Surrogate-model predictions (not first-principles results):

MoS2 monolayer in contact with Y(10-10); ML-r²SCAN+rVV10 with HSE06 band edges (remark: this method failed a lab check); electron injection barrier 0.6 eV
triclinic C17H14CuN5S in P-1, triclinic; ML-r²SCAN+rVV10; valence-band hole effective mass 11 m_e
orthorhombic SrScHfTaO7 in Imma, orthorhombic, (100)-oriented surface; ML-r2SCAN meta-GGA; γ_surf 1.3 J m⁻²
triclinic Mn2Fe4WO14 in P1, triclinic; ML-r²SCAN+U+rVV10; modulus of rigidity 57 GPa